an InAs<sub>1−x</sub>Sb<sub>x</sub> (x = 0.125)/In<sub>x</sub>Ga<sub>1−x</sub>P (x = 0.9375) heterostructure (substrate: InP(001)) was studied in ML-HSE06 + spin-orbit coupling (remark: this method failed a lab check), where its conduction band lineup (In<sub>0.9375</sub>Ga<sub>0.0625</sub>P measured from InAs<sub>0.875</sub>Sb<sub>0.125</sub>) equals 0.46 eV.
Within ML-HSE06 + spin-orbit coupling, In0.125Ga0.875As/Hg0.125Zn0.875S0.125Se0.875 on GaAs(001) (remark: this method failed a lab check) is found to have a conduction band lineup (Hg<sub>0.125</sub>Zn<sub>0.875</sub>S<sub>0.125</sub>Se<sub>0.875</sub> measured from In<sub>0.125</sub>Ga<sub>0.875</sub>As) of 0.01 eV.
a Zn<sub>x</sub>Mg<sub>1−x</sub>S (x = 0.875)/AlAs<sub>1−x</sub>Sb<sub>x</sub> (x = 0.0625) heterostructure (substrate: Zn<sub>0.625</sub>Cd<sub>0.375</sub>Se(001)) was studied in ML-HSE06 + spin-orbit coupling (remark: this method failed a lab check), where its conduction band lineup (AlAs<sub>0.9375</sub>Sb<sub>0.0625</sub> measured from Zn<sub>0.875</sub>Mg<sub>0.125</sub>S) equals 0.16 eV.
an In<sub>0.25</sub>Al<sub>0.75</sub>As<sub>0.6875</sub>Sb<sub>0.3125</sub>/In<sub>x</sub>Al<sub>1−x</sub>As (x = 0.0625) heterostructure (substrate: InP(001)) was studied in ML-HSE06 + spin-orbit coupling (remark: this method failed a lab check), where its conduction band lineup (In<sub>0.0625</sub>Al<sub>0.9375</sub>As measured from In<sub>0.25</sub>Al<sub>0.75</sub>As<sub>0.6875</sub>Sb<sub>0.3125</sub>) equals -0.28 eV.
a Si<sub>1−x</sub>Ge<sub>x</sub> (x = 0.65625)/AlAs<sub>1−x</sub>P<sub>x</sub> (x = 0.4375) heterostructure (substrate: AlAs<sub>0.375</sub>P<sub>0.625</sub>(001)) was studied in ML-HSE06 + spin-orbit coupling (remark: this method failed a lab check), where its conduction band lineup (AlAs<sub>0.5625</sub>P<sub>0.4375</sub> measured from Si<sub>0.34375</sub>Ge<sub>0.65625</sub>) equals -0.24 eV.
an Al<sub>0.875</sub>Ga<sub>0.125</sub>As<sub>0.625</sub>P<sub>0.375</sub>/Al<sub>x</sub>Ga<sub>1−x</sub>As (x = 0.75) heterostructure (substrate: GaAs(001)) was studied in ML-HSE06 + spin-orbit coupling (remark: this method failed a lab check), where its conduction band lineup (Al<sub>0.75</sub>Ga<sub>0.25</sub>As measured from Al<sub>0.875</sub>Ga<sub>0.125</sub>As<sub>0.625</sub>P<sub>0.375</sub>) equals 0.24 eV.
a GaSb/In<sub>0.25</sub>Al<sub>0.625</sub>Ga<sub>0.125</sub>Sb heterostructure (substrate: GaSb(001)) was studied in ML-HSE06 + spin-orbit coupling (remark: this method failed a lab check), where its conduction band lineup (In<sub>0.25</sub>Al<sub>0.625</sub>Ga<sub>0.125</sub>Sb measured from GaSb) equals 0.43 eV.
an In<sub>x</sub>Ga<sub>1−x</sub>Sb (x = 0.375)/In<sub>x</sub>Al<sub>1−x</sub>P (x = 0.875) heterostructure (substrate: InP(001)) was studied in ML-HSE06 + spin-orbit coupling (remark: this method failed a lab check), where its conduction band lineup (In<sub>0.875</sub>Al<sub>0.125</sub>P measured from In<sub>0.375</sub>Ga<sub>0.625</sub>Sb) equals -0.15 eV.
Within ML-HSE06 + spin-orbit coupling, a Cd<sub>x</sub>Zn<sub>1−x</sub>O (x = 0.25)/In<sub>x</sub>Al<sub>1−x</sub>N (x = 0.125) heterostructure (substrate: GaN(0001)) (remark: this method failed a lab check) is found to have a conduction band lineup (In<sub>0.125</sub>Al<sub>0.875</sub>N measured from Cd<sub>0.25</sub>Zn<sub>0.75</sub>O) of 1.54 eV.
a GaAs/ZnS<sub>1−x</sub>Te<sub>x</sub> (x = 0.1875) heterostructure (substrate: ZnSe(001)) was studied in ML-HSE06 + spin-orbit coupling (remark: this method failed a lab check), where its conduction band lineup (ZnS<sub>0.8125</sub>Te<sub>0.1875</sub> measured from GaAs) equals 0.19 eV.
Within ML-HSE06 + spin-orbit coupling, an AlAs<sub>1−x</sub>Sb<sub>x</sub> (x = 0.0625)/In<sub>x</sub>Al<sub>1−x</sub>P (x = 0.5) heterostructure (substrate: GaP<sub>0.625</sub>Sb<sub>0.375</sub>(001)) (remark: this method failed a lab check) is found to have a conduction band lineup (In<sub>0.5</sub>Al<sub>0.5</sub>P measured from AlAs<sub>0.9375</sub>Sb<sub>0.0625</sub>) of 0.00 eV.
Within ML-HSE06 + spin-orbit coupling, a GaAs<sub>1−x</sub>Sb<sub>x</sub> (x = 0.375)/GaP<sub>1−x</sub>Sb<sub>x</sub> (x = 0.4375) heterostructure (substrate: InAs<sub>0.0625</sub>P<sub>0.9375</sub>(001)) (remark: this method failed a lab check) is found to have a conduction band lineup (GaP<sub>0.5625</sub>Sb<sub>0.4375</sub> measured from GaAs<sub>0.625</sub>Sb<sub>0.375</sub>) of 0.32 eV.
an In<sub>x</sub>Al<sub>1−x</sub>As (x = 0.6875)/In<sub>0.4375</sub>Al<sub>0.1875</sub>Ga<sub>0.375</sub>As heterostructure (substrate: InP(001)) was studied in ML-HSE06 + spin-orbit coupling (remark: this method failed a lab check), where its conduction band lineup (In<sub>0.4375</sub>Al<sub>0.1875</sub>Ga<sub>0.375</sub>As measured from In<sub>0.6875</sub>Al<sub>0.3125</sub>As) equals -0.06 eV.
a Si<sub>1−x</sub>Ge<sub>x</sub> (x = 0.25)/Si<sub>1−x</sub>Ge<sub>x</sub> (x = 0.03125) heterostructure (substrate: Si<sub>0.75</sub>Ge<sub>0.25</sub>(001)) was studied in ML-HSE06 + spin-orbit coupling (remark: this method failed a lab check), where its conduction band lineup (Si<sub>0.96875</sub>Ge<sub>0.03125</sub> measured from Si<sub>0.75</sub>Ge<sub>0.25</sub>) equals -0.18 eV.
a Zn<sub>x</sub>Cd<sub>1−x</sub>Se (x = 0.3125)/In<sub>0.5</sub>Al<sub>0.5</sub>As<sub>0.75</sub>Sb<sub>0.25</sub> heterostructure (substrate: Al<sub>0.1875</sub>Ga<sub>0.8125</sub>Sb(001)) was studied in ML-HSE06 + spin-orbit coupling (remark: this method failed a lab check), where its conduction band lineup (In<sub>0.5</sub>Al<sub>0.5</sub>As<sub>0.75</sub>Sb<sub>0.25</sub> measured from Zn<sub>0.3125</sub>Cd<sub>0.6875</sub>Se) equals 0.32 eV.
Within ML-HSE06 + spin-orbit coupling, Si0.875Sn0.125/Si0.21875Ge0.75Sn0.03125 on GaAs(110) (remark: this method failed a lab check) is found to have a conduction band lineup (Si<sub>0.21875</sub>Ge<sub>0.75</sub>Sn<sub>0.03125</sub> measured from Si<sub>0.875</sub>Sn<sub>0.125</sub>) of 0.30 eV.